Machine-learning estimates for known or invented materials

We ran ML-HSE06 on RhZr$_3$S$_6$ [#148] and found that its estimated VBM–CBM gap is 0.0 eV. When Ag$_5$Tb$_4$Si$_4$O$_{16}$F [#82] (temperature: 300 K) is calculated with ML-r2SCAN, the lattice thermal conductivity without isotope scattering is 1.4 W m⁻¹ K⁻¹. When Mg3B7O13Br [F-43c] is calculated with ML-r2SCAN+U, the effective mass of electrons is 0.5 m_0. We ran ML-r2SCAN+rVV10 on C$_{10}$H$_{13}$KO$_2$S$_2$ [#2] and found that its effective mass of electrons is 5 m_0. When TiZrCrSn [F-43m] is calculated with ML-r2SCAN, quasi-harmonic to first order, the α$_V$/3 at 300 K (r2SCAN) is 10 10⁻⁶/K. When Ni on Rb's site in Rb2SeN2 [I4/mmm] is calculated with ML-r2SCAN with HSE06 band edges (remark: further charges may be stable), the (+/0) defect level above the top of the valence band is 1.0 eV. When Si<sub>0.54</sub>Y<sub>0.33</sub>La<sub>0.13</sub>O<sub>1.1</sub>N<sub>0.45</sub> glass is calculated with an ML model of a learned potential, the density ρ is 4.2 g/cc. We ran ML-r2SCAN+rVV10 on a neutral Se vacancy (V$_\text{Se}$) in Mg$_8$Sn$_3$Se$_{14}$ [#13] (Se-rich conditions) and found that its E$_f$ is 1.3 eV. We ran ML-r2SCAN on LuCoPd$_5$ [#123] and found that its bulk resistivity at room temperature is 11 μΩ cm. When the V$_2$Mn$_3$O$_8$ (110) surface [#212] is calculated with ML-r2SCAN, the E$_{vac}$ − E$_{VBM}$ is 5.9 eV. When a dilute Ru solute in Sn [I41/amd] is calculated with ML-r2SCAN, the heat of solution with respect to the pure elemental solute is 1.0 eV. When F on S's site in Hf2N2S [P-3m1] is calculated with ML-DD-RSH-CAM (remark: further charges may be stable), the (+/0) defect level above the top of the valence band is 1.9 eV.